crystal	symmetry	method	hole effective mass mp* [mₑ]
Nb3TeBr6Cl	P3m1	ML-r²SCAN+rVV10	7.8
tetragonal Ba3GeCl8	#139	ML-r²SCAN+rVV10	2.50